None of the values below was calculated or measured; each is a machine-learned estimate of what the named method would yield. Some random noise has been added.

The ML-HSE06 data give the association energy (energy released on pairing, with all species neutral) for Cr substituting for Ge and one Au atom in an interstitial position on neighbouring sites in SiGe as 1.49 eV.
Q: What is the ML-r2SCAN interfacial segregation energy for Si substituting for Ge located at the Ge(001)/amorphous SiO2 boundary (remark: an idealized interface; a learned potential made the glass)? A: about -1.79 eV.
Applied to Si (Fd-3m) with one Sn atom in place of a host Si atom sitting right next to one Al atom in an interstitial position, ML-HSE06 gives the pair binding energy (energy of the isolated neutral defects minus that of the neutral pair) as 0.22 eV.
The value we adopt for the ML-HSE06 binding energy (energy released when two neutral defects form a neutral pair) of Cr on the Ca sublattice and the O interstitial in adjacent positions in the fluorite CaF2 lattice is 8.1 eV.
Our ML-r2SCAN estimate of the interface segregation energy (lowest-energy interface site minus semiconductor bulk site) for Cu at an interstitial site where LaSi (FeB type) meets Ge(001) (remark: an idealized interface) is -1.7 eV.
